Rough figures, taken from calculations and perturbed at random.

For the energy with respect to the main interfacial site when replacing Ge in the germanium interior for Te in place of Ge or Si at the interface of Si0.5Ge0.5 on Ge(001) (1.55×10¹⁴ per cm²) (remark: the alloy is an ordered stand-in), the approximate DFT (r2SCAN) value is 0.2 eV.
For Cl migration by the vacancy mechanism in La2O3 (P-3m1, hexagonal, on O's site, paired with a vacancy of O, charge +3) (remark: The guest and the vacancy have formal charges of one sign, so they may repel, and be kept together only by the definition; In r2SCAN a form with the empty site further from the guest, or the host further rearranged, lies up to 0.2 eV below the lowest compact form), the energy barrier for migration within the (0 0 1) plane at the approximate hybrid DFT (HSE06) level of theory is 0.99 eV.
At the approximate hybrid DFT (HSE06) level, the solute energy within AlAs referenced to that within GaAs for Mn incorporated on Al or Ga sites at the AlAs/GaAs(001) heterojunction interface (1.56×10¹⁴ per cm²) is 0.08 eV.
Density functional theory with approximate hybrid DFT (HSE06) puts the association energy (neutral pair from neutral constituents, positive means attraction) for the Be-Sc pair (Be_{i}–Sc_{Ga}) in GaN at about 0.66 eV.
In this work, the migration energy (Em) for three-dimensional transport for diffusion of Ti-site Nb via Ti vacancies in C54 TiSi2 at the approximate DFT (r2SCAN) level is 4.46 eV.
The approximate DFT (r2SCAN) number for the energy of the interstitial configuration at the interface, measured from the primary interface site of interstitial H at the Ge/Si(111) interface (1.95×10¹⁴ per cm²) is about 0.1 eV.
Property: trap depth Ec − Et (1+/2+); system: La on Al's site next to Si on Al's site in alpha-Al2O3 (R-3c); approximate hybrid DFT (HSE06) value: 7.67 eV.
With the approximate hybrid DFT (HSE06) functional, the association energy (neutral pair from neutral constituents, positive means attraction) for the Ti-Cl pair (Ti_{Ga}–Cl_{O}) in β-Ga2O3 (C2/m) works out to 0.0 eV.
